Surrogate-model predictions

According to ML-predicted HSE06, an empty Hf lattice site paired with one Cr atom in an interstitial position at nearest-neighbour distance in monoclinic HfO2 (remark: shallow levels aren't counted) has a transition level above valence band (+2/+1) of 1.68 eV. According to estimated HSE06, the Si_N substitutional defect with B on the Ga sublattice as its nearest neighbour in wurtzite GaN (remark: shallow levels aren't counted) has a position of the +5/+4 level above the VBM of 0.2 eV. At the ML-predicted HSE06 level, a nearest-neighbor pair of niobium at a zirconium site and a chlorine atom occupying an oxygen site in monoclinic ZrO2 [P21/c] shows a binding energy (positive if they attract) (between neutral defects) of 1.07 eV. At the ML-r2SCAN level, the interstitial Fe atom carrying total charge +3 in wurtzite AlN shows a migration barrier of 2.01 eV.